Approximate values from a learned model for possibly hypothetical materials (not first-principles results):

ML-r²SCAN gives Ca₆SiO₈ (Fm3̄m, no. 225) (remark: without LO-TO splitting) a maximum zone-center phonon frequency (no LO-TO splitting) of 595 cm-1.

ML-r2SCANh gives Lu3Sc5Au6S9O6 (P-1) (remark: without LO-TO splitting) a maximum zone-center phonon frequency (no LO-TO splitting) of 591 cm-1.

ML-r²SCAN predicts that YCo₂ (Fd3̄m, no. 227) (remark: without LO-TO splitting) has a maximum zone-center phonon frequency (no LO-TO splitting) of 242 cm-1.

ML-r²SCAN gives LiSbF6 (R-3) (remark: without LO-TO splitting) a maximum zone-center phonon frequency (no LO-TO splitting) of 651 cm-1.